Estimates, from a fitted model

Columns: ML-estimated stiffness coefficient C11 [gigapascals]; ML-estimated shear modulus [GPa]
intermetallic TiVFe | 260 65
yttrium fluoride YF | 155 43.3
CeMn3Co3Ni2Sn5 | 171 56
ZnN2O6 | 46.9 11.4
ErSi0.6012Sn1.0688 | 122 39.8
iron carbide FeC | 352 118
MgF0.6Cl1.4 | 91 21.9
Mo3Sb6.5Te0.5 | 184 62
iron cobalt fluoride FeCoF6 | 59 32.2
V2S2O3 | 111 24.6
Br0.06Ba0.94 | 13.6 5.0
Ti(CrO4)2 | 125 28.2
aluminum iron boride AlFeB2 | 410 131
Al0.8B6.07Si0.25Rh0.88 | 421 142
intermetallic Ta0.64W0.36 | 346 85
HoAg2B2O | 224 58
Cu0.85Au0.15 | 184 48.5
intermetallic Ho0.3Tb0.7 | 70 23.0
CaNi(CO3)2 | 221 51
K8SiP8Mo5 | 58 15.6
aluminum iodide AlI2 (#161) | 15.2 4.86
Cu5HB2 | 224 57
cerium tungsten oxide CeW2O8 | 130 32.5
lithium antimonide Li13Sb5 | 61 25.5